Estimates for ideal, clean interfaces

| crystal | functional | ideal work of separation [J/m2] |
|---|---|---|
| Cmcm ZrSi2(010) on C2/m TaSb2(10-1) | ML-r²SCAN+rVV10 | 2.1 |
| P6222 CrSi2(10-10) on P3121 Te(10-10) | ML-r²SCAN+rVV10 | 1.8 |